Estimates, from a fitted model

Columns: ML-estimated band gap [eV]; ML-estimated highest phonon frequency [cm-1]; ML-estimated heat of formation [eV/at.]; ML-estimated characteristic Debye temperature [K]; ML-estimated melting temperature [kelvins]
As4SiSnZn2 (I-4, #82) | 1.28 386 -0.26 314 1172
Al0.37Sb1.63Te0.3 | 0.63 267 -0.19 204 869
Cl4MoSe | 1.89 468 -0.79 155 468
Pb0.9Na0.1S | 1.10 211 -0.56 182 1114
Gd2ZrNiO6 | 3.54 707 -3.28 455 2382
niobium silver tin oxide (NbAgSn2O7) | 2.99 844 -1.98 428 1524
TeIAs | 1.28 220 -0.11 152 621
Ce2MgS6SrZn | 2.48 386 -2.06 303 1677
RbCdB2.85C0.15S6 | 3.04 1027 -0.72 207 833
barium sodium arsenide (BaNaAs) | 1.11 177 -0.99 228 1372
cesium iron selenide (Cs2Fe3Se4) | 0.88 290 -0.83 163 1227
NaSnAs0.85Sb0.15 (P63mc, #186) | 0.60 229 -0.36 225 880
chromium thallium telluride (CrTlTe2) | 0.08 205 -0.38 160 1106
silver cadmium tin sulfide (Ag2CdSnS4) | 1.82 347 -0.43 204 1163
ytterbium erbium vanadium oxide (Yb0.95Er0.05VO4) | 3.78 910 -3.15 425 2064
LaB0.95As0.05S3 | 2.80 855 -1.53 293 1428
NdCuTe0.8S0.2O | 2.29 453 -2.03 251 1687
Cr4AlSbS9 | 1.03 448 -0.87 349 1415
GeNa2O6S | 5.61 1149 -1.96 469 1128
CoN2O2S2 (C2/m, #12) | 2.75 1524 -0.35 272 655
Cu2ZnSnS1.39Se2.61 | 1.17 315 -0.52 264 1129
TmEr2O4 | 4.99 621 -3.85 377 2501
P-3m1 EuZn1.99Cd0.01Sb2 | 0.46 171 -0.59 206 1205
thallium indium aluminum selenide (Tl2InAlSe4) | 1.59 371 -0.69 161 1083
rubidium yttrium oxide (Rb9Y13O24) | 5.48 545 -3.19 390 2108
strontium chromium rhodium oxide (Sr2Cr2Rh2O11) (P21/m, #11) | 1.00 866 -1.92 351 1377
Ba2Ta6Te2O16.8S4.2 | 2.62 871 -2.42 307 1456
Sm2Ge0.1Si1.9O7 | 6.45 1020 -3.54 479 1826
Ama2 SrZrAg2Te4 | 1.00 202 -0.88 157 1215
potassium niobium oxide (K2Nb15O32) | 0.60 808 -2.78 499 1928
C2Cl2CoN2 (C2/m, #12) | 3.75 2032 -0.13 223 545
manganese chromium tantalum oxide (Mn3.95Cr0.05Ta2O9) | 3.37 797 -2.57 418 1837